Output of a DFT surrogate for possibly hypothetical materials (not first-principles results):

compound; symmetry; system; theory; H adsorption energy (HSE06+D4) [eV]
hexagonal Tl₂V₃Se₆; P-6m2; (10-11) facet; an ML model of the study of adsorption in HSE06+D4 (starting from r²SCAN's structures); -0.2